1. orthorhombic PbIr₂O₄ (Cmcm, No. 63), (001) face: an ML model of the study of adsorption in HSE06 (starting from r²SCAN's structures) adsorption energy E_ads of H₂O calculated with the HSE06 hybrid functional -0.8 eV
2. orthorhombic YMo₆N₆ (Cmce, No. 64), (041) face: an ML model of the study of adsorption in HSE06 (starting from r²SCAN's structures) DFT-HSE06 adsorption energy of atomic sulfur -2.5 eV
3. monoclinic Zr₄MnNiP₂ (Pm, No. 6), (011) face: ML-RPBE ΔE_CO* (RPBE) -2.3 eV
4. cubic TaRh₂Cu (Fm3̄m, No. 225), (110) face: ML-RPBE O adsorption energy (RPBE) -0.9 eV
5. tetragonal ErCuSb₂ (P4/nmm, No. 129), (102) face: ML-RPBE H adsorption energy (RPBE) -0.1 eV
6. hexagonal Mg₁₄MnBi (P6̄m2, No. 187), (101̄0) face: an ML model of the study of adsorption in HSE06+D4 (starting from r²SCAN's structures) E_ads(O) from HSE06+D4 -1.8 eV
7. orthorhombic CoWB₂ (Pmc2₁, No. 26), (102) face: ML-RPBE Cl adsorption energy (RPBE) -1.1 eV
8. orthorhombic SmAl₄CrCu₂Ni₂ (Cmmm, No. 65), (010) face: ML-RPBE H adsorption energy (RPBE) -0.5 eV
9. hexagonal Nb₂Co₃Zn (P6₃/mmc, No. 194), (101̄3) face: ML-RPBE H adsorption energy (RPBE) -0.7 eV
10. cubic vanadium (V) (Im3̄m, No. 229), (211) face: ML-BEEF-vdW, on RPBE's structures OH adsorption energy (BEEF-vdW) -2.0 eV
11. monoclinic Ti₆TaRe₂ (C2/m, No. 12), (110) face: ML-r²SCAN ΔE_NH₃* (r2SCAN) -1.3 eV
12. orthorhombic CaCoSn₂ (Immm, No. 71), (001) face: ML-RPBE ΔE_CH₃* (RPBE) 0.8 eV